{"formula": "Ca₅Mo₂O₂₀W₃", "sg": "#88", "xc": "ML-r2SCAN", "effective mass of holes [m0]": 9.3}
{"formula": "SrZr₀.₇₅Hf₀.₂₅O₃/BaTiO₃ heterojunction on KTa₀.₂₅Nb₀.₇₅O₃(001)", "xc": "an ML model of a dielectric-dependent hybrid with spin–orbit coupling", "remark": "this method failed a lab check", "VBO (SrZr₀.₇₅Hf₀.₂₅O₃ relative to BaTiO₃) [eV]": -0.84}